Estimates, from a fitted model

Columns: ML-estimated v_L [km/s]; ML-estimated polycrystalline Young's modulus [GPa]; ML-estimated enthalpy of formation [eV atom⁻¹]
Mo0.26Nb0.74Te2 | 3.21 62 -0.45
Bi3Eu2 | 2.62 48.7 -0.9
NiHfAs | 4.79 187 -0.9
Cu2Ga0.08Ge0.92Se3 (Imm2, No. 44) | 3.57 55 -0.31
YbNaGe2O6 | 5.6 128 -2.5
Ba0.42Ni4Sb5Sn7 | 4.25 111 -0.27
CuLa2CaS5 | 4.93 87 -2.0
Tb0.7Zr0.3Mo2 | 4.89 144 -0.02
KBr0.8I0.2 | 2.93 17.9 -2.0
Pd0.9Ir0.1 | 4.53 159 0.04
MnCuP0.55As0.45 | 4.80 114 -0.28
F2 | 2.49 8.9 -0.22
Tm0.26Dy0.74Al2 | 5.3 140 -0.54
CaRb3Br5 | 2.73 19.0 -2.2
SiC1.017As0.0004B0.0145 | 12.1 426 -0.34
Mg2Zr | 5.7 89 -0.08